Properties predicted by machine learning.

Task: estimate the ML-hybrid DFT (HSE06) result for V_O in KGdGe₂O₆ [C2/c] (remark: further charges may be stable).
Answer: transition level above valence band (+1/0) 2.5 eV

Q: What does ML-DFT (r2SCAN) give for Ru3ZrZn8 [P3m1]?
A: The predicted band gap is 0.0 eV.

Task: estimate the ML-vdW-DF-cx result for SnSe [Cmcm].
Answer: predicted band gap 0.1 eV

Task: estimate the ML-DFT (r2SCAN) result for Ce₇Y₂Pt₂Ta₂O₂₄ [Immm].
Answer: formation energy -3.3 eV per atom